Surrogate-model predictions

ML-predicted r²SCAN+rVV10 predicts that LiGa (111) [Fd3̄m] deposited on CuI (111)B [F4̄3m] (remark: this method failed a lab check: work of separation) has a work of separation per unit area of 0.79 J/m2.
ML-predicted r²SCAN+rVV10 gives P4/nmm Ta2Se(001) on Pm-3m BaZrO3(100) (remark: this method failed a lab check: work of separation) a work of separation per unit area of 0.46 J/m2.
ML-predicted r²SCAN+rVV10 gives Sr₂Nb₅O₉ (001) [P4/mmm] deposited on SrO (100) [Fm3̄m] (remark: this method failed a lab check: work of separation) a work of separation per unit area of 1.05 J/m2.
ML-predicted r²SCAN+rVV10 gives ScSb (100) [Fm3̄m] deposited on Pd₃Sn (111) [Pm3̄m] a work of separation per unit area of 1.8 J/m2.
ML-predicted r²SCAN+rVV10 gives Pd₃Te₂ (110) [Cmcm] deposited on PbI₂ (0001) [P6₃mc] (remark: this method failed a lab check: work of separation) a work of separation per unit area of 0.21 J/m2.
ML-predicted r²SCAN+rVV10 predicts that Zr₃Te (101) [I4̄] deposited on TaIrTe₄ (001) [Pmn2₁] has a work of separation per unit area of 1.24 J/m2.
ML-predicted r²SCAN+rVV10 predicts that NdPt₂ (110) [Fd3̄m] deposited on Co₂FeGa (100) [Fm3̄m] has a work of separation per unit area of 3.5 J/m2.
ML-predicted r²SCAN+rVV10 gives Sr₃SnO (110) [Pm3̄m] deposited on Ni₂Si (100) [Pnma] a work of separation per unit area of 1.84 J/m2.